# A fitted model's guesses for known or invented materials

crystal	symmetry	system	method	remark	result
junction between In0.5Al0.5As and In0.0625Ga0.9375Sb on a (001) InP substrate	-	-	ML-HSE06 + SOC	this method failed a lab check	conduction band offset (In0.0625Ga0.9375Sb relative to In0.5Al0.5As) 0.31 eV
KTa0.5Sb0.5O3/SrTiO3 on BiScO3(001)	-	-	an ML model of a dielectric-dependent hybrid + SOC	this method failed a lab check	valence band offset (KTa0.5Sb0.5O3 relative to SrTiO3) -0.72 eV
CaFe(CO3)2	R-3	Ca and Fe on each other's sites, charge: 0	ML-r2SCAN+U	-	E_f (close antisite pair) 0.97 eV
Mg3RhZn8	R3m	-	ML-r2SCAN	-	formation energy per atom -0.21 eV atom⁻¹